Estimates, from a fitted model

# ML-estimated thermal conductivity [W/(m K)]; ML-estimated formation enthalpy [eV/atom]; ML-estimated Debye temperature [K]; ML-estimated bulk modulus [GPa]
TlAs0.04Sb0.96S2 0.78 -0.33 147 18.9
Zr0.55Ti0.45CoSb 12 -0.72 398 131
Ag1.99Zn1.03Ge0.7425Hf0.2475Se4 (space group I-4) 0.43 -0.47 190 51
GeSb2PtSe2 1.9 -0.42 226 67
BiPdSCl2 0.9 -0.69 177 40.7
V4Cu3Te8 1.8 -0.39 190 50
Hf0.49Ti0.51CoSb 10 -0.67 371 136
LaCoS3 1.7 -1.50 317 77
Nb2PdS6 13 -0.90 269 51
PtPdTl 16 -0.24 200 147
LaOAsP2 (space group P4/nmm) 2.8 -1.61 316 68
K0.7H0.3O5.67 1.1 -0.30 230 12.7
Hg3Sb7RhO22 5.3 -1.37 374 149
TlAg9O5 0.79 -0.22 156 66
CsFeW2O8 2.3 -2.14 244 37.5
LaScS3 1.8 -2.36 330 79